ML-hybrid DFT (HSE06) predicts that Se_As in Al2CuAsSe2 (I-4m2) (remark: further charges may be stable) has a transition level ε(+1/0) measured from the VBM of 1.77 eV.

ML-DFT (r2SCAN) predicts that the (110) surface of MgSnTe2 (I-42d) has an E_vac − E_VBM of 5.10 eV.